Machine-learning estimates, not calculations

Crystal; Space group; System; Method; Remark; Result
zinc-blende GaAs; F-43m; Se on As's site next to Ti on Ga's site; estimated HSE06; -; complex binding energy for Fermi energy at the conduction band edge (positive means attraction) 0.18 eV
fluorite-type nickel disilicide; -; vacancy-assisted diffusion of substitutional ruthenium on silicon sites; surrogate r²SCAN; -; migration barrier 2.17 eV
tungstenite (tungsten disulphide); No. 194; lithium incorporated on the tungsten sublattice adjacent to yttrium incorporated on the tungsten sublattice (LiW–YW); ML-predicted HSE06; -; complex binding energy for (Li_W-Y_W) (q = -3) formed from Li_W (q = -2) + Y_W (q = -1) (positive means attraction) 0.17 eV
hexagonal lanthana; -; beryllium incorporated on the lanthanum sublattice adjacent to an oxygen vacancy defect (BeLa–VO); estimated HSE06; -; complex binding energy for (Be_La-Vac_O) (q = 0) formed from Be_La (q = -1) + Vac_O (q = +1) (positive means attraction) 0.54 eV
monoclinic hafnia; -; sulfur incorporated on the oxygen sublattice adjacent to an interstitial carbon atom (S_O–C_i); ML-predicted HSE06; shallow levels aren't counted; (+2/0) charge transition level above the VBM 2.97 eV
monoclinic IGZO (InGaZnO4); No. 10; aluminum incorporated on the gallium sublattice adjacent to a gallium antisite on the zinc site (AlGa–GaZn), an ordered alloy; ML-HSE06; -; complex binding energy for Fermi energy at mid-gap (positive means attraction) 0.02 eV
2H-WSe2; P63/mmc; Ca on W's site next to interstitial Ni; ML-predicted HSE06; -; complex binding energy for (Ca_W-Ni_i) (q = -1) formed from Ca_W (q = -2) + Ni_i (q = +1) (positive means attraction) 1.11 eV
β-Ga2O3; C2/m; Ge on Ga's site next to interstitial Fe; ML-predicted HSE06; -; complex binding energy for (Ge_Ga-Fe_i) (q = +1) formed from Ge_Ga (q = +1) + Fe_i (q = 0) (positive means attraction) -0.01 eV
fluorite-type calcium fluoride; -; vacancy-assisted diffusion of substitutional chlorine on fluorine sites, charge state +1; ML-predicted r²SCAN; -; migration barrier 1.88 eV
cubic Sc2O3; Ia-3; S on O's site next to interstitial Co; ML-HSE06; shallow levels aren't counted; acceptor ionization energy (0/-1) 5.15 eV
TiSi2; Fddd; Zr migration by the vacancy mechanism, C54, on Si's site, paired with a vacancy of Si; estimated r²SCAN; -; migration barrier 1.53 eV
wurtzite BeO; P63mc; I on O's site next to Nb on Be's site; ML-predicted HSE06; -; complex binding energy for (I_O-Nb_Be) (q = -3) formed from I_O (q = -1) + Nb_Be (q = -2) (positive means attraction) 2.14 eV
orthorhombic nickel monosilicide; -; vacancy-assisted diffusion of substitutional fluorine on silicon sites; ML-predicted r²SCAN; -; migration barrier 1.36 eV
aluminum nitride (AlN); -; phosphorus incorporated on the aluminum sublattice adjacent to strontium incorporated on the aluminum sublattice (PAl–SrAl); ML-HSE06; -; complex binding energy for (P_Al-Sr_Al) (q = -3) formed from P_Al (q = -2) + Sr_Al (q = -1) (positive means attraction) -0.14 eV
nickel (Ni); -; vacancy-assisted diffusion of substitutional lithium on nickel sites; estimated r²SCAN; -; migration barrier 1.13 eV
cubic carbon (C); No. 227; substitutional tellurium impurity adjacent to an interstitial chromium atom (Te_C–Cr_i); ML-estimated HSE06; -; complex binding energy for neutral defects (positive means attraction) 2.7 eV